Surrogate-model predictions

tetragonal Nb$_{5}$Si$_{3}$(110)/cubic HoS(100) junction by ML-r2SCAN+rVV10 => ideal work of separation 2.17 J m-2
Fd-3m ZrMo2(111) on R-3m TlBiTe2(01-12) by ML-r2SCAN+rVV10 (remark: this method failed a lab check: work of separation) => ideal work of separation 2.68 J m-2
tetragonal Zr$_{2}$Si(001)/rhombohedral RbIO$_{3}$(11$\bar{2}$0) junction by ML-r2SCAN+rVV10 (remark: this method failed a lab check: work of separation) => ideal work of separation 6.24 J m-2
P213 RuSi(100) on P-3m1 La2O3(0001) by ML-r2SCAN+rVV10 => ideal work of separation 1.45 J m-2
Pb(111) coating on O-ended delafossite-type PdCoO$_{2}$(0001) by ML-r2SCAN+rVV10 (remark: this method has passed no lab check, and failed one on pairs that react) => ideal work of separation 2.47 J m-2
cubic Pd(100)/tetragonal SnO$_{2}$(101) junction by ML-r2SCAN+rVV10 (remark: this method failed a lab check: work of separation) => ideal work of separation 1.95 J m-2
cubic LiGa(111)/rhombohedral SbI$_{3}$(0001) junction by ML-r2SCAN+rVV10 (remark: this method failed a lab check: work of separation) => ideal work of separation 0.57 J m-2
cubic YNiSb(110)/tetragonal AgAlSe$_{2}$(101) junction by ML-r2SCAN+rVV10 => ideal work of separation 1.54 J m-2
P63/mcm Hf5Si3(10-11) on Fm-3m Li2S(110) by ML-r2SCAN+rVV10 (remark: this method failed a lab check: work of separation) => ideal work of separation 1.18 J m-2
orthorhombic TiSi(210)/tetragonal W$_{5}$Si$_{3}$(100) junction by ML-r2SCAN+rVV10 => ideal work of separation 2.6 J m-2
cubic FeNi$_{3}$(100)/cubic CaO(100) junction by ML-r2SCAN+rVV10 (remark: this method failed a lab check: work of separation) => ideal work of separation 1.28 J m-2
orthorhombic Nb$_{3}$B$_{4}$(001)/orthorhombic Cs$_{2}$P$_{3}$(001) junction by ML-r2SCAN+rVV10 (remark: this method failed a lab check: work of separation) => ideal work of separation 0.36 J m-2
tetragonal FePd(001)/cubic NdZn(100) junction by ML-r2SCAN+rVV10 => ideal work of separation 3.51 J m-2
cubic Mo$_{3}$Ga(110)/orthorhombic Nb$_{2}$C(100) junction by ML-r2SCAN+rVV10 => ideal work of separation 5.05 J m-2
trigonal Si$_{3}$N$_{4}$(10$\bar{1}$0)/cubic LiBr(100) junction by ML-r2SCAN+rVV10 => ideal work of separation 0.99 J m-2
Pnma P2O5(100) on Pca21 ZrO2(100) by ML-r2SCAN+rVV10 => ideal work of separation 0.86 J m-2